These calculated values have been blurred a little, so none is exact

Formula & Symmetry & Case & Theory & Remark & Result \\
\hline
diamond cubic Si & Fd-3m, cubic & carbon substitutional next to the nitrogen interstitial & approximate HSE06 hybrid DFT & - & (-/0) charge transition level above the VBM 1.25 eV \\
HfO$_{2}$ & Pca2$_{1}$, orthorhombic & hafnium-site tantalum & approximate HSE06 hybrid DFT & some electrons of Ta_Hf(-4) may be the host's own; some electrons of Ta_Hf(-5) may be the host's own; Ta_Hf(-5) may not be converged & (5-/4-) charge transition level above the VBM 5.93 eV \\